Estimates for ideal, clean interfaces

cubic Pd₃Sn(100) on orthorhombic PtGe₂(110) by surrogate r²SCAN+rVV10 => work of separation 3.2 J m-2
P63/mmc AuSn(10-10) on I4/m Ti5Se4(110) by surrogate r²SCAN+rVV10 => work of separation 0.9 J m-2
cubic Ir(100) on orthorhombic Rb₂S₃(110) by surrogate r²SCAN+rVV10 (remark: this method failed a lab check: work of separation) => work of separation 1.6 J m-2
Ce(001) on a rutile-type SiO₂(110) substrate by surrogate r²SCAN+rVV10 (remark: this method failed a lab check: a work of adhesion's change between two substrates) => work of separation 1.9 J m-2
tetragonal PdHg(101) on hexagonal Si₃N₄(11-20) by surrogate r²SCAN+rVV10 (remark: this method failed a lab check: work of separation) => work of separation 1.4 J m-2
I4/mcm Mo2B(101) on Cmcm YGe(111) by surrogate r²SCAN+rVV10 => work of separation 3.2 J m-2
Fd-3m LaPt2(110) on P63/mmc Nb2AlC(0001) by surrogate r²SCAN+rVV10 => work of separation 4.2 J m-2
Fd-3m LiGa(110) on I-42d AgGaTe2(101) by surrogate r²SCAN+rVV10 (remark: this method failed a lab check: work of separation) => work of separation 1.1 J m-2
orthorhombic Co₂Si(001) on TiO₂(101) [P4₂/mnm] by surrogate r²SCAN+rVV10 (remark: this method failed a lab check: work of separation) => work of separation 1.7 J m-2
Pnnm FeSe2(001) on Fm-3m Li2O(111) by surrogate r²SCAN+rVV10 => work of separation 0.4 J m-2
hexagonal WSe₂(0001) on monoclinic AlGa₃N₄(010) [wurtzite (11-20)] by surrogate r²SCAN+rVV10 => work of separation 0.4 J m-2
cubic Cu(100) on tetragonal K₂PdCl₄(201) by surrogate r²SCAN+rVV10 (remark: this method failed a lab check: work of separation) => work of separation 0.6 J m-2
cubic Ra(100) on TiO₂(100) [P4₂/mnm] by surrogate r²SCAN+rVV10 (remark: this method failed a lab check: work of separation) => work of separation 1.2 J m-2
orthorhombic Ni₂Ge(101) on hexagonal YB₂(11-20) by surrogate r²SCAN+rVV10 => work of separation 3.1 J m-2
Pd(001) on a Ti-terminated TiB₂(0001) substrate by surrogate r²SCAN+rVV10 (remark: this method has passed no lab check, and failed one on pairs that react) => work of separation 6.1 J m-2
cubic Mo₃Si(110) on cubic YZn(100) by surrogate r²SCAN+rVV10 => work of separation 4 J m-2
cubic InTe(100) on cubic FeCo(110) by surrogate r²SCAN+rVV10 => work of separation 1.8 J m-2
rhombohedral RbErS₂(0001) on rhombohedral RbSmO₂(10-14) by surrogate r²SCAN+rVV10 => work of separation 0.2 J m-2
I4/mmm TiAl3(101) on P3121 GeO2(10-11) by surrogate r²SCAN+rVV10 (remark: this method failed a lab check: work of separation) => work of separation 2.9 J m-2
cubic CsPbCl₃(110) on cubic ZnAl₂O₄(110) by surrogate r²SCAN+rVV10 => work of separation 0.7 J m-2
orthorhombic CaTi₂O₄(001) on orthorhombic Mg₂SiO₄(100) by surrogate r²SCAN+rVV10 (remark: this method failed a lab check: work of separation) => work of separation 2.2 J m-2
Fm-3m Pb(100) on I-42d CuGaS2(101) by surrogate r²SCAN+rVV10 (remark: this method failed a lab check: work of separation) => work of separation 0.6 J m-2
trigonal Se(10-10) on rhombohedral NaN₃(11-20) by surrogate r²SCAN+rVV10 => work of separation 0.2 J m-2
cubic FeRh(100) on tetragonal NbRu(111) by surrogate r²SCAN+rVV10 => work of separation 4.5 J m-2